Crystal; Functional; Result
dititanium carbide (111) (Fd3̄m)/tantalum hemicarbide (011̄1) (P3̄m1) junction; ML-r²SCAN+rVV10; Φ(Ti₂C) − Φ(Ta₂C) 0.38 eV
Bi₄Se₃(0001) (R3̄m)/nickel monoaluminide (110) (Pm3̄m) junction; ML-r²SCAN+rVV10; Φ(Bi₄Se₃) − Φ(NiAl) -0.36 eV